# Properties predicted by machine learning

When the interface of β-(Al0.125Ga0.875)2O3 with β-Ga2O3 grown on β-Al1.5Ga0.5O3(010) is calculated with an ML model of a dielectric-dependent hybrid+SOC (remark: this method failed a lab check), the CBO (second layer − the first layer) is -0.3 eV.

We ran an ML model of a dielectric-dependent hybrid+SOC on β-Al0.5In0.25Ga1.25O3/β-Al1.5Ga0.5O3 on β-Al1.25In0.25Ga0.5O3(010) (remark: this method failed a lab check) and found that its CBO (second layer − the first layer) is 1.3 eV.

When the interface of KTa0.5Nb0.5O3 with Ba0.5Pb0.5TiO3 grown on BaSnO3(001) is calculated with an ML model of a dielectric-dependent hybrid+SOC (remark: this method failed a lab check), the CBO (second layer − the first layer) is 0.0 eV.

We ran an ML model of a dielectric-dependent hybrid+SOC on the interface of BaZr0.75Ti0.25O3 with Ba0.5Sr0.5TiO3 grown on KTaO3(001) (remark: this method failed a lab check) and found that its CBO (second layer − the first layer) is -0.6 eV.

We ran an ML model of a dielectric-dependent hybrid+SOC on the interface of LaAl0.75Sc0.25O3 with PbZr0.25Ti0.75O3 grown on AgNbO3(001) (remark: this method failed a lab check) and found that its CBO (second layer − the first layer) is -2.5 eV.

When KTa0.5Nb0.5O3/LaSc0.75Y0.25O3 on Ba0.5Pb0.5SnO3(001) is calculated with an ML model of a dielectric-dependent hybrid+SOC (remark: this method failed a lab check), the CBO (second layer − the first layer) is 3.0 eV.

When the interface of β-(In0.25Ga0.75)2O3 with β-AlGaO3 grown on β-Al0.5In0.25Ga1.25O3(−201) is calculated with an ML model of a dielectric-dependent hybrid+SOC (remark: this method failed a lab check), the CBO (second layer − the first layer) is 1.0 eV.

We ran an ML model of a dielectric-dependent hybrid+SOC on β-Al1.5Ga0.5O3/β-Al0.75Ga1.25O3 on β-Ga2O3(010) (remark: this method failed a lab check) and found that its CBO (second layer − the first layer) is -0.7 eV.

When the interface of K0.5Ag0.5SbO3 with Ba0.5Pb0.5ZrO3 grown on CaZr0.5Ge0.5O3(001) is calculated with an ML model of a dielectric-dependent hybrid+SOC (remark: this method failed a lab check), the CBO (second layer − the first layer) is 3.0 eV.

When the interface of SrHf0.75Ti0.25O3 with LaSc0.5In0.5O3 grown on GdScO3(001) is calculated with an ML model of a dielectric-dependent hybrid+SOC (remark: this method failed a lab check), the CBO (second layer − the first layer) is 1.9 eV.

We ran an ML model of a dielectric-dependent hybrid+SOC on the interface of BiScO3 with SrSnO3 grown on SrSnO3(001) (remark: this method failed a lab check) and found that its CBO (second layer − the first layer) is -0.5 eV.

When the interface of PbTiO3 with K0.5Na0.5TaO3 grown on NaNbO3(001) is calculated with an ML model of a dielectric-dependent hybrid+SOC (remark: this method failed a lab check), the CBO (second layer − the first layer) is 0.3 eV.

When the interface of LaGa0.75Sc0.25O3 with Ca0.5Pb0.5Hf0.5Ge0.5O3 grown on Ba0.5Sr0.5Zr0.75Ti0.25O3(001) is calculated with an ML model of a dielectric-dependent hybrid+SOC (remark: this method failed a lab check), the CBO (second layer − the first layer) is -0.9 eV.

When the interface of SrZr0.5Sn0.5O3 with Na0.5Ag0.5TaO3 grown on BaHf0.25Ti0.75O3(001) is calculated with an ML model of a dielectric-dependent hybrid+SOC (remark: this method failed a lab check), the CBO (second layer − the first layer) is -2.2 eV.

When the interface of BaSn0.25Ti0.75O3 with Sr0.5Pb0.5TiO3 grown on NaNbO3(001) is calculated with an ML model of a dielectric-dependent hybrid+SOC (remark: this method failed a lab check), the CBO (second layer − the first layer) is 0.1 eV.

We ran an ML model of a dielectric-dependent hybrid+SOC on the interface of GeZrO3 with LaScO3 grown on La0.5Bi0.5In0.5Y0.5O3(001) (remark: this method failed a lab check) and found that its CBO (second layer − the first layer) is 1.6 eV.

When the interface of LaGa0.5Lu0.5O3 with YLuO3 grown on NdScO3(001) is calculated with an ML model of a dielectric-dependent hybrid+SOC (remark: this method failed a lab check), the CBO (second layer − the first layer) is -0.1 eV.

We ran an ML model of a dielectric-dependent hybrid+SOC on the interface of β-(Al0.75In0.25)2O3 with β-(Al0.625Ga0.375)2O3 grown on β-Al1.5Ga0.5O3(010) (remark: this method failed a lab check) and found that its CBO (second layer − the first layer) is 0.7 eV.

We ran an ML model of a dielectric-dependent hybrid+SOC on the interface of LaScO3 with La0.5Y0.5ScO3 grown on K0.5Na0.5Ta0.75Nb0.25O3(001) (remark: this method failed a lab check) and found that its CBO (second layer − the first layer) is 0.1 eV.

We ran an ML model of a dielectric-dependent hybrid+SOC on β-Al0.5In0.25Ga1.25O3/β-Al0.5Ga1.5O3 on β-In0.25Ga1.75O3(−201) (remark: this method failed a lab check) and found that its CBO (second layer − the first layer) is 0.0 eV.

When the interface of K0.5Ag0.5NbO3 with Ba0.5Pb0.5Hf0.75Ti0.25O3 grown on SrHf0.75Sn0.25O3(001) is calculated with an ML model of a dielectric-dependent hybrid+SOC (remark: this method failed a lab check), the CBO (second layer − the first layer) is 1.2 eV.

We ran an ML model of a dielectric-dependent hybrid+SOC on the interface of β-AlIn0.25Ga0.75O3 with β-Al1.5In0.25Ga0.25O3 grown on β-Al1.5In0.25Ga0.25O3(001) (remark: this method failed a lab check) and found that its CBO (second layer − the first layer) is 0.4 eV.

We ran an ML model of a dielectric-dependent hybrid+SOC on the interface of Ba0.5Pb0.5Hf0.5Ti0.5O3 with SrZr0.5Hf0.5O3 grown on PbSnO3(001) (remark: this method failed a lab check) and found that its CBO (second layer − the first layer) is 1.6 eV.

We ran an ML model of a dielectric-dependent hybrid+SOC on the interface of β-Al0.25In0.25Ga1.5O3 with β-AlGaO3 grown on β-AlIn0.25Ga0.75O3(010) (remark: this method failed a lab check) and found that its CBO (second layer − the first layer) is 1.1 eV.

When the interface of Sr0.5Pb0.5Hf0.5Ge0.5O3 with PbSnO3 grown on K0.5Ag0.5NbO3(001) is calculated with an ML model of a dielectric-dependent hybrid+SOC (remark: this method failed a lab check), the CBO (second layer − the first layer) is -1.3 eV.

We ran an ML model of a dielectric-dependent hybrid+SOC on the interface of β-(In0.125Ga0.875)2O3 with β-Al0.75In0.5Ga0.75O3 grown on β-In0.25Ga1.75O3(001) (remark: this method failed a lab check) and found that its CBO (second layer − the first layer) is 0.2 eV.

We ran an ML model of a dielectric-dependent hybrid+SOC on the interface of β-(Al0.375Ga0.625)2O3 with β-Al0.75In0.25GaO3 grown on β-AlIn0.5Ga0.5O3(001) (remark: this method failed a lab check) and found that its CBO (second layer − the first layer) is -0.2 eV.

We ran an ML model of a dielectric-dependent hybrid+SOC on the interface of PbZr0.5Ge0.5O3 with SrTi0.25Ge0.75O3 grown on CaTiO3(001) (remark: this method failed a lab check) and found that its CBO (second layer − the first layer) is 0.3 eV.

We ran an ML model of a dielectric-dependent hybrid+SOC on the interface of β-(Al0.75In0.25)2O3 with β-(Al0.375Ga0.625)2O3 grown on β-In0.25Ga1.75O3(010) (remark: this method failed a lab check) and found that its CBO (second layer − the first layer) is -0.1 eV.

When KNb0.25Sb0.75O3/Sr0.5Pb0.5Hf0.75Ti0.25O3 on SrZr0.25Hf0.75O3(001) is calculated with an ML model of a dielectric-dependent hybrid+SOC (remark: this method failed a lab check), the CBO (second layer − the first layer) is 2.2 eV.

We ran an ML model of a dielectric-dependent hybrid+SOC on the interface of Sr0.5Pb0.5Sn0.75Ti0.25O3 with YLuO3 grown on SrZrO3(001) (remark: this method failed a lab check) and found that its CBO (second layer − the first layer) is 2.4 eV.